Output of a DFT surrogate (not first-principles results)

[ML-r2SCAN+rVV10] amorphous Y41Si37W22 oxide (remark: a learned potential made the glass): formation energy = -3.1 eV atom⁻¹
[ML-r2SCAN+rVV10] a-Al0.5Ta0.5O1.825N0.117 (remark: a learned potential made the glass): formation energy = -3.0 eV atom⁻¹
[ML-r2SCAN+rVV10] a-(In2O3)0.29(SnO2)0.465(SiO2)0.245 (remark: a learned potential made the glass): formation energy = -2.0 eV atom⁻¹
[ML-r2SCAN+rVV10] a-(SiO2)0.63(ZnO)0.21(SnO2)0.16 (remark: a learned potential made the glass): formation energy = -2.5 eV atom⁻¹